Ba2Mg17 in R-3m, (11-20) facet | ML-r2SCAN+rVV10 | surface energy γ 0.79 J m-2
CuAu2 in C2/m, (001) facet | ML-r²SCAN | work function φ 4.99 eV
SmSnPO6 in Cmmm, (010) facet | ML-r²SCAN (remark: 4f levels left out) | E_vac − E_VBM 7.24 eV
amorphous Mo–Zr (58 at.% Mo and 42 at.% Zr) | ML-r²SCAN (remark: a learned potential made the glass) | density 8.24 g/cm³
M-type terbium tantalate, N_O | ML-HSE (remark: further charges may be stable; 4f levels left out) | transition level ε(0/1−) measured from the VBM 1.92 eV
Nb2V2Cd3AsO14 in P-1, absolute temperature 300 K | ML-r2SCAN+U | lattice contribution to thermal conductivity in the isotopically pure limit 1.87 W m-1 K-1
Re(0001) on Ti2N(101) (anti-rutile structure) | ML-r2SCAN+rVV10 (remark: this method failed a lab check) | reversible work per unit area to separate the interface into two free surfaces 3.71 J m-2
Ba2Pa2O7 in P2_1, V_O^{0}, O-rich | ML-r²SCAN | formation energy 5.83 eV
Fe4C in Pm-3m, (100) facet | ML-r²SCAN | *OH adsorption energy ΔE from r2SCAN -1.01 eV
Rb5Cs3Cl8 in R-3m | ML-HSE | predicted electronic band gap 6.27 eV
RbGeSe2F in P21/m | ML-r2SCAN+rVV10 | electron effective mass 0.43 m₀
a-Be0.9Sc0.1O1.05/Si | ML-r2SCAN with hybrid band edges (remark: a learned potential made the glass; this method failed a lab check) | electron barrier height 2.63 eV
YTaO4(010) with a Tl(0001) overlayer | ML-r2SCAN+rVV10 (remark: this method failed a lab check) | reversible work per unit area to separate the interface into two free surfaces 0.38 J m-2
Ra9Ca17CrO27 in Cm | ML-r2SCAN0 | formation energy per atom -2.87 eV atom⁻¹
Cs2SrTe2 in P2_12_12_1, (001) facet | ML-RPBE | ΔE_H (RPBE) 0.98 eV
Sc6RuGe2 in P-62m | ML-r²SCAN | electrical resistivity at 300 K 130 μΩ-cm
SnO2(101) with a Re(0001) overlayer | ML-r2SCAN+rVV10 with HSE06 band edges | n-type Schottky barrier height -0.03 eV
amorphous In–Sb–Se (32 at.% In, 9 at.% Sb and 59 at.% Se) | ML-r2SCAN+rVV10 (remark: a learned potential made the glass) | density 5.52 g/cm³
a-HfSiO4 with a crystalline NiAlN2 overlayer, with 2 interfacial O atoms per nm² | ML-r²SCAN (remark: a learned potential made the glass; this method failed a lab check) | effective gate work function φm,eff 4.62 eV
tricalcium aluminate in I4/mmm, (001) facet | an ML model of the study of adsorption in HSE06 (starting from r2SCAN's structures) | F adsorption energy (HSE06) 1.49 eV
MgSn2O5 in Cmcm | ML-r²SCAN | predicted electronic band gap 2.59 eV
TiMnSi2 in Pmmn | ML-r²SCAN | formation energy per atom -0.49 eV atom⁻¹
CaTiTeO6 in P312, Fe_Ti | ML-DD-RSH-CAM (remark: further charges may be stable) | transition level ε(0/1−) measured from the VBM 2.65 eV
Mg2RhIrO8 in Cmmm | ML-r²SCAN | predicted electronic band gap 0.00 eV